Calculated results with some random noise added

A complex of a Pt_Si substitution and sulfur on the silicon site in silicon was studied in approximate HSE06, where its energy lowering upon pairing, Pt_Si(-1) + S_Si(0) + e⁻ → Pt_Si–S_Si(-2) equals 1.65 eV.
Within approximate HSE06, the first-neighbour pair formed by Nb substituting for Hf and Ba at a site normally held by Hf in monoclinic HfO2 is found to have a transition level above valence band (-1/-2) of 3.92 eV.